ML estimates for real and hypothetical materials:

## AgTa$_4$Te$_4$Se$_4$ (space group #216)
ML-DFT-r2SCAN results
energy of formation: -0.60 eV per atom

## TiH$_2$(101) (I4/mmm)/AgGaSe$_2$(110) (I$\bar{4}$2d) interface
ML-r2SCAN+rVV10 with HSE06 band edges results
remark: this method failed a lab check
electron barrier: 0.06 eV

## tin(II) telluride (space group #198), phosphorus interstitial defect (P$_\text{i}$)
an ML model of the study of a defect (r2SCAN+rVV10, against HSE06's band edges) results
remark: further charges may be stable
defect's formation energy in mid-gap, under the growth that favours it: 1.76 eV

## ScGeTaO$_6$(131) surface (space group #14)
ML-DFT-r2SCAN results
ionization potential: 7.36 eV

## InAs0.375P0.625/Hg0.0625Zn0.9375Te on GaSb(110)
ML-HSE06+SOC results
remark: this method failed a lab check
hole barrier from the first layer into the second: -0.10 eV

## La3BeAlO7 (space group P63)
ML-r2SCAN+U results
mean electron mass: 1.82 electron masses

## Sr2Si (space group Pnma), interstitial Li, in the growth that favours it most
ML-r2SCAN with HSE06 band edges results
remark: further charges may be stable
formation energy with Fermi level in mid gap: 0.47 eV

## Cu$_4$C$_5$(201) surface (space group #55)
ML-RPBE results
adsorption energy of O by RPBE: 0.68 eV

## NbSb$_2$(10$\bar{1}$) (C2/m) grown on Al$_2$O$_3$(100) (C2/m)
ML-r2SCAN+rVV10 results
remark: this method failed a lab check
work of separation: 0.28 J/m²

## K$_2$MgU$_2$O$_{13}$ (space group #107)
ML-DFT-r2SCAN results
remark: without LO-TO splitting
top optical phonon: 1102 cm⁻¹

## Ba3NbP3S (space group Pnma), at 300 K
ML-r2SCAN+rVV10 results
isotopically pure lattice thermal conductivity: 1.89 W/(m K)

## Ti$_2$Zn$_2$Cu$_2$Ag$_3$ (space group #123)
ML-r2SCAN, quasi-harmonic to first order results
mean linear thermal expansion at 300 K by r2SCAN: 16.1 10⁻⁶/K

## K(110) bonded to orthorhombic perovskite-type LaInO$_3$(100)
ML-r2SCAN+rVV10 results
remark: this method failed a lab check
work of separation: 0.83 J/m²

## LaSbPt3 (space group I4122)
ML-DFT-r2SCAN results
shear modulus: 29.9 GPa

## crystalline MoOsC$_2$ on top of amorphous HfO$_2$
ML-DFT-r2SCAN results
remark: a learned potential made the glass
unrelaxed work of separation: 1.64 J/m²

## In$_{0.75}$Ga$_{0.25}$As$_{0.6875}$P$_{0.3125}$–Al$_{0.375}$Ga$_{0.625}$As$_{0.875}$Sb$_{0.125}$ heterointerface, (001) orientation, at the in-plane lattice constant of InAs
ML-HSE06+SOC results
remark: this method failed a lab check
hole barrier from the first layer into the second: -0.20 eV

## K$_5$Cd$_2$ICl$_8$ (space group #215)
ML-r2SCAN+rVV10 results
remark: without LO-TO splitting
top optical phonon: 244 cm⁻¹

## NaTa$_{0.5}$Sb$_{0.5}$O$_3$–PbHf$_{0.5}$Ti$_{0.5}$O$_3$ heterointerface, (001) orientation, at the in-plane lattice constant of PrScO$_3$
an ML model of a dielectric-dependent hybrid+SOC results
remark: this method failed a lab check
hole barrier from the first layer into the second: -1.36 eV

## LiBaLaBr$_6$ (space group #163)
ML-r2SCAN+rVV10 results
predicted band gap: 4.48 eV

## Si-Ti-O-N glass (cation ratio Si:Ti = 85:15, N/(N+O) = 0.34)
ML-DFT-r2SCAN results
remark: a learned potential made the glass
predicted gap with tail states: 1.97 eV

## Sr$_4$Ca$_{11}$NiO$_{16}$(112) surface (space group #139)
ML-DFT-r2SCAN results
surface energy: 1.06 J/m²

## Ag$_4$InAl$_2$Si$_3$O$_{12}$Cl(101) surface (space group #9)
ML-DFT-r2SCAN results
ionization potential: 6.12 eV

## ordered Ba₀.₅Ca₀.₅O (space group Pnma), K_Ba
ML-r2SCAN with HSE06 band edges results
remark: further charges may be stable
transition level above valence band (0/-1): 0.67 eV

## MgHgZnF$_6$ (space group #163)
ML-DFT-HSE06 results
electronic permittivity: 2.37

## La$_2$Si$_2$O$_7$(011) (P2$_1$/c) covered by V$_2$Se$_9$(110) (C2/c)
ML-r2SCAN+rVV10 with HSE06 band edges results
valence offset (film less substrate): 1.31 eV

## Ba$_2$LaPt (space group #156)
ML-DFT-r2SCAN results
plasma frequency: 1.98 eV

## Nb(110) (Im$\bar{3}$m) grown on Si$_2$CN$_4$(100) (Aea2)
ML-r2SCAN+rVV10 results
remark: this method failed a lab check
work of separation: 2.41 J/m²

## PtBe$_{12}$ (space group #139), neutral vacancy on the beryllium sublattice (VBe), beryllium chemical potential at its upper limit
ML-DFT-r2SCAN results
defect formation energy: 0.60 eV

## Be4B6S13 (space group P3)
ML-DFT-HSE06 results
energy of formation: -0.71 eV per atom

## In$_{0.5625}$Ga$_{0.4375}$As–AlAs$_{0.4375}$Sb$_{0.5625}$ heterointerface, (001) orientation, at the in-plane lattice constant of MgS$_{0.75}$Te$_{0.25}$
ML-HSE06+SOC results
remark: this method failed a lab check
electron barrier from the first layer into the second: 0.81 eV

## Hf$_2$Sb(101) surface (space group #139)
ML-DFT-r2SCAN results
surface energy: 1.58 J/m²

## Al$_6$In$_3$Cu$_4$Au$_8$(0001) surface (space group #187)
ML-RPBE results
adsorption energy of S by RPBE: -0.27 eV